- CuTe₅Y₃ (111) [No. 55], from the bulk band edges: ML-r²SCAN ionization potential (IP) 4.89 eV
- DyKNaNbO₅ (101) [No. 129], from the bulk band edges: ML-r²SCAN (remark: 4f levels left out) ionization potential (IP) 4.37 eV
- Na2PbS2 [C2/c], (111) surface, from the bulk band edges: ML-HSE ionization potential (IP) 4.48 eV
- CoFe₂Te₃ (111) [No. 59], from the bulk band edges: ML-r2SCAN+rVV10 ionization potential (IP) 4.94 eV
- CaMgSi (001) [No. 62], from the bulk band edges: ML-HSE ionization potential (IP) 2.44 eV
- FrGe₂NaNd₆Te₁₄ (001) [No. 2], from the bulk band edges: ML-HSE (remark: 4f levels left out) ionization potential (IP) 4.35 eV
- CdPb₆S₉Sr₂ (101) [No. 17], from the bulk band edges: ML-r2SCAN+rVV10 ionization potential (IP) 4.83 eV
- CaFeO₇P₂ (001) [No. 14], from the bulk band edges: ML-HSE ionization potential (IP) 6.35 eV
- CsHf₂O₁₂V₃ (100) [No. 198], from the bulk band edges: ML-HSE ionization potential (IP) 9.11 eV
- Cu2ZnSiSeS3 [Cm], (010) surface, from the bulk band edges: ML-r²SCAN ionization potential (IP) 5.57 eV
- MnNiO₆Sb₂ (100) [No. 15], from the bulk band edges: ML-r²SCAN ionization potential (IP) 4.63 eV
- Ba₂S₃Sr (101̄1) [No. 164], from the bulk band edges: ML-r²SCAN ionization potential (IP) 4.58 eV
- CaCrGe₄O₁₀ (001) [No. 130], from the bulk band edges: ML-r2SCAN+U ionization potential (IP) 4.03 eV
- Ga₂O₄Sr (001) [No. 62], from the bulk band edges: ML-HSE ionization potential (IP) 6.04 eV
- Sr2V2O7 [C2/m], (110) surface, from the bulk band edges: ML-HSE ionization potential (IP) 7.34 eV
- HgNa₂O₄Si (102) [No. 121], from the bulk band edges: ML-HSE ionization potential (IP) 6.20 eV
- CaO₆Sb₂ (100) [No. 136], from the bulk band edges: ML-r²SCAN ionization potential (IP) 8.21 eV
- Rb2S [Fm-3m], (111) surface, from the bulk band edges: ML-r2SCAN+rVV10 ionization potential (IP) 3.04 eV
- Pb₄S₃Se₉Si₄ (010) [No. 29], from the bulk band edges: ML-HSE ionization potential (IP) 6.18 eV
- LuO₃Sc (001) [No. 62], from the bulk band edges: ML-HSE ionization potential (IP) 6.57 eV
- Ba₃O₈V₂ (101̄3) [No. 164], from the bulk band edges: ML-r²SCAN ionization potential (IP) 6.42 eV
- BaLi₄Te₃ (112̄0) [No. 166], from the bulk band edges: ML-HSE ionization potential (IP) 4.97 eV
- CaO₆Sn₂Sr (011) [No. 31], from the bulk band edges: ML-r²SCAN ionization potential (IP) 5.88 eV
- O₉S₃Te₄ (110) [No. 69], from the bulk band edges: ML-r²SCAN ionization potential (IP) 5.73 eV
- InMg₂O₄ (011) [No. 1], from the bulk band edges: ML-HSE ionization potential (IP) 6.61 eV
- AlBiO₄Zn (110) [No. 74], from the bulk band edges: ML-r²SCAN ionization potential (IP) 4.96 eV
- C₈H₈O₄W (120) [No. 41], from the bulk band edges: ML-r2SCAN+rVV10 ionization potential (IP) 5.93 eV
- OSe₂Y₂ (102̄) [No. 14], from the bulk band edges: ML-HSE ionization potential (IP) 5.85 eV
- Lu₂O₁₂W₃ (110) [No. 60], from the bulk band edges: ML-r²SCAN ionization potential (IP) 9.11 eV
- BaS₂Sr (101̄2) [No. 194], from the bulk band edges: ML-HSE ionization potential (IP) 4.82 eV
- H₃Sr (0001) [No. 194], from the bulk band edges: ML-HSE ionization potential (IP) 4.46 eV
- GeNaO₃Rb (101) [No. 15], from the bulk band edges: ML-HSE ionization potential (IP) 6.03 eV